# ML estimates for real and hypothetical materials

With ML-GW (G0W0@r2SCAN), we obtain for KRb6Na2Y3F18 (space group No. 225) a predicted band gap of 10.9 eV.